Neural-network predictions (not calculations)

With ML-r²SCAN, we obtain for a-SiO2/a-HfO2 (oxide layer: 75% Ba + 25% Sn) (remark: a learned potential made the glass; this method failed a lab check; the HfO2 is largely crystalline) a threshold voltage shift ΔV_th of -1.099 V.
With ML-r2SCAN+U+rVV10, we obtain for AgSrBrCl6 (space group C2) an effective mass of holes of 4.6 m_e.
With ML-r2SCAN with HSE06 band edges, we obtain for V_Se in BaBi3O4SeI (space group C2/m) (Δμ at the growth limit of lowest defect ΔH_f) (remark: further charges may be stable) a ΔH_f (E_F = E_VBM + E_g/2) of 0.23 eV.
Calculations on v_Hf in Na3HfV2S6 (space group C2/m) with ML-DD-RSH-CAM (remark: further charges may be stable) yield a charge-state transition level (-/0) referenced to the VBM of 0.72 eV.
With an ML model of a dielectric-dependent hybrid + spin-orbit coupling, we obtain for BaHf0.25Sn0.75O3/BaSnO3 on LaScO3(001) (remark: this method failed a lab check) a conduction band discontinuity ΔE_c (positive if higher in the second layer) of -1.43 eV.
Calculations on Nb5Sn (space group C2/m) with ML-r²SCAN yield a plasma energy ħω_p of 3.72 eV.
Calculations on a-Si0.58Y0.3Al0.12O1.53N0.17 with an ML model of a learned potential yield a specific mass of 3.34 g/cm^3.
With an ML model of a dielectric-dependent hybrid + spin-orbit coupling, we obtain for the La0.5Bi0.5Al0.75Sc0.25O3–PbTixGe1−xO3 (x = 0.5) heterointerface grown on SrTiO3(001) (remark: this method failed a lab check) a valence band discontinuity ΔE_v (positive if higher in the first layer) of -0.68 eV.
With ML-r²SCAN, we obtain for the Fe impurity in Cu at T = 600 K a free energy change per solute atom on segregation from the bulk to grain boundaries of -0.15 eV.
With ML-HSE06 + spin-orbit coupling, we obtain for the InxAl1−xP (x = 0.875)–gallium arsenide heterointerface grown on Al0.625Ga0.375P(001) (remark: this method failed a lab check) a valence band discontinuity ΔE_v (positive if higher in the first layer) of -0.42 eV.
Calculations on a-Ge17As38Se9S36 (at.%) with an ML model of a learned potential yield a specific mass of 3.53 g/cm^3.
With ML-r²SCAN, we obtain for HoWO4Cl (space group C2/m) an optical dielectric constant of 3.34.
Calculations on BaBe2Al2N4 (space group P21/c) with ML-r²SCAN yield a predicted electronic band gap of 2.92 eV.
Calculations on interstitial C in C28H34N4O2 (space group P-1) (in the growth that favours it most) with ML-r2SCAN with HSE06 band edges (remark: further charges may be stable) yield a ΔH_f (E_F = E_VBM + E_g/2) of 2.65 eV.
With ML-r2SCAN+rVV10, we obtain for Ti2Ni3As4 (space group P-6m2) an E_f of -0.59 eV/atom.
With ML-r²SCAN, we obtain for the Bi impurity in Ta at T = 550 K a free energy change per solute atom on segregation from the bulk to grain boundaries of -0.74 eV.